Estimates from a network trained on simulations for possibly hypothetical materials

When Ni3Sn4(001) covered by Sn(110) is calculated with ML-r2SCAN+rVV10 (remark: this method failed a lab check), the work of separation is 1.63 J/m².
When CdTe(110) covered by SrTiO3(100) is calculated with ML-r2SCAN+rVV10 (remark: this method failed a lab check), the work of separation is 0.38 J/m².
When P4/nmm ZrS(001) on P-3m1 ZrTe2(0001) is calculated with ML-r2SCAN+rVV10 (remark: this method failed a lab check), the work of separation is 0.57 J/m².
When Sr4As2O(101) covered by MgB4(101), coincidence cell 2 is calculated with ML-r2SCAN+rVV10 (remark: this method failed a lab check), the work of separation is 1.57 J/m².